Surrogate-model predictions

surrogate hybrid DFT (HSE06) predicts that In on Ge's site next to Zn on Ge's site in diamond-cubic Ge (Fd-3m) has a pair binding energy (positive if bound) for neutral pair from neutral constituents of 0.06 eV.